* BeZnCdHgTe4 (112) (I41md), from the bulk band edges: ML-r²SCAN+rVV10 ionization energy 5.3 eV
* P63/mmc Mg(0001) on R-3m LaSb5O12(10-14), fit 2: ML-r²SCAN+rVV10 (remark: this method failed a lab check) work of separation 2.7 J/m²
* Ca in Rh at 400 K: ML-r²SCAN free energy of segregation to grain boundaries -1.3 eV
* K0.5Ag0.5Ta0.75Nb0.25O3/KTaO3 on BiScO3(001): an ML model of a dielectric-dependent hybrid + spin-orbit coupling (remark: this method failed a lab check) electron barrier from the first layer into the second 0.2 eV
* melt-quenched amorphous La24.7Ba22.8O37.8N14.7: ML-r²SCAN+rVV10 (remark: a learned potential made the glass) Young's modulus 47 GPa
* Li2CdTiO4 (I-42m), at 300 K: ML-r²SCAN isotopically pure lattice thermal conductivity 9 W/(m K)
* melt-quenched amorphous Al17.2Zr13.3Y12.5O28.5N28.5: ML-r²SCAN+rVV10 (remark: a learned potential made the glass) density 4.6 g/cm³
* Mg4Sb2O9 (P63/m), Sb/Mg site exchange, charge: 0: ML-r²SCAN energy to exchange two nearby atoms 2.6 eV